Rough figures, taken from calculations and perturbed at random.

The energy of an interstitial at the interface relative to the main interface site that approximate HSE06 assigns to the Al<sub>0.5</sub>Ga<sub>0.5</sub>As/GaAs(001) heterojunction with an interfacial H interstitial (1.56 x 10^14 cm^-2) is about -0.05 eV.
Within the approximate HSE06 approximation, the energy at the In site in bulk In<sub>0.5</sub>Ga<sub>0.5</sub>As relative to the main interface site for Ge_Al, Ge_Ga or Ge_In at the In<sub>0.5</sub>Al<sub>0.5</sub>As/In<sub>0.5</sub>Ga<sub>0.5</sub>As(001) interface (1.44 x 10^14 cm^-2) takes the value about -0.01 eV.
Based on approximate HSE06, the energy at the As site in bulk GaAs relative to the main interface site for nitrogen occupying the arsenic site at the boundary between the AlAs layer and the underlying GaAs(001) (1.56 x 10^14 cm^-2) is estimated at about 1.2 eV.
For the energy for Ge-site substitution in the second atomic layer of Ge with respect to the main interfacial site for lead occupying the germanium site at the interface of GaAs grown on (110)-oriented germanium (1.46 x 10^14 cm^-2), the approximate r²SCAN value is 0.10 eV.
In the case of tellurium occupying the nitrogen site at the boundary between the AlN layer and the underlying GaN(0001) (2.85 x 10^14 cm^-2), the energy for N-site substitution in the second GaN atomic layer with respect to the main interfacial site from approximate r²SCAN is about 0.1 eV.
What does approximate r²SCAN give for the interstitial energy in the silicon interior with respect to the main interface site of Br as an interstitial at the interface of Si0.5Ge0.5 on Si(110) (1.19×10¹⁴ per cm²) (remark: another sort of site lies lower; the alloy is an ordered stand-in)? 0.22 eV.
Result for Ga- or In-site Zn at the In<sub>0.25</sub>Ga<sub>0.75</sub>N-on-GaN(0001) interface (2.85 x 10^14 cm^-2), approximate r²SCAN level, energy at the Ga site in bulk In<sub>0.25</sub>Ga<sub>0.75</sub>N relative to the main interface site: -0.09 eV.
If approximate r²SCAN is used for Al- or Ga-site Fe at the AlN-on-GaN(0001) interface (2.85 x 10^14 cm^-2), the resulting energy with respect to the main interfacial site when replacing gallium in the first atomic layer of GaN is 0.1 eV.
The energy at the Al site in bulk Al<sub>0.25</sub>Ga<sub>0.75</sub>As relative to the main interface site obtained with approximate r²SCAN for Al- or Ga-site B at the Al<sub>0.25</sub>Ga<sub>0.75</sub>As-on-GaAs(001) interface (1.56 x 10^14 cm^-2) is about -0.03 eV.
At the approximate r²SCAN level, the energy change on moving the impurity from the main interface site to a substitutional site in the third atomic layer of Si for selenium occupying the silicon site at the interface of GaP grown on (001)-oriented silicon (1.69 x 10^14 cm^-2) is about 0.27 eV.
